Estimates for ideal, clean interfaces

zinc-blende BN(110)/rosiaite-type PbSb2O6(10-12) / estimated r2SCAN+rVV10 / work of separation (WoS) 1.41 J m⁻²
cubic TiCoSb(110)/hexagonal BN(0001) / estimated r2SCAN+rVV10 / work of separation (WoS) 0.35 J m⁻²
Pa-3 RuTe2(110) on F-43m GaSb(110) / estimated r2SCAN+rVV10 / work of separation (WoS) 1.1 J m⁻²
antifluorite Rh2P(111)/cubic RbCl(100) / estimated r2SCAN+rVV10 (remark: this method failed a lab check: work of separation) / work of separation (WoS) 0.47 J m⁻²